Compound & Space group & System & Method & Remark & Result \\
\hline
ZrW$_2$/CdTe (110) interface & - & - & ML-r²SCAN & - & interfacial energy σ 0.91 J/m2 \\
NaNbO$_3$/Ba$_{0.5}$Sr$_{0.5}$Zr$_{0.25}$Ti$_{0.75}$O$_3$, pseudomorphic on LSAT(001) & - & - & an ML model of a dielectric-dependent hybrid + SOC & this method failed a lab check & conduction band lineup (Ba$_{0.5}$Sr$_{0.5}$Zr$_{0.25}$Ti$_{0.75}$O$_3$ measured from NaNbO$_3$) 0.29 eV \\
CaPt2AgSb & P21/m & - & ML-r²SCAN & - & Drude plasma energy ħΩ_p 4.06 eV \\
cubic PbTiO$_3$ (110)/tetragonal Si$_3$Ge (112) [diamond structure (110)] stack & - & - & ML-r²SCAN+rVV10 with HSE06 band edges & - & valence band lineup (PbTiO$_3$ measured from Si$_3$Ge) -2.36 eV \\
AlAs/Al0.8125Ga0.1875P on Ge(110) & - & - & ML-HSE06 + SOC & this method failed a lab check & conduction band lineup (Al$_{0.8125}$Ga$_{0.1875}$P measured from AlAs) -0.19 eV \\
a-Se$_{0.56}$Te$_{0.2}$Sb$_{0.17}$As$_{0.07}$ & - & - & ML-r²SCAN+D3 & a learned potential made the glass & ΔE$_{form}$ -0.04 eV atom⁻¹ \\
Hf$_{0.8}$Y$_{0.2}$O$_{1.9}$ on AlGaAs$_2$ & - & - & ML-r²SCAN with hybrid band edges & a learned potential made the glass; this method failed a lab check & conduction band lineup (Hf$_{0.8}$Y$_{0.2}$O$_{1.9}$ measured from AlGaAs$_2$) 1.34 eV \\
Sn$_3$N$_4$ & Fd$\bar{3}$m & substitutional O impurity at the N site & ML-DD-RSH-CAM & further charges may be stable & (+/0) charge transition level above the VBM 1.76 eV \\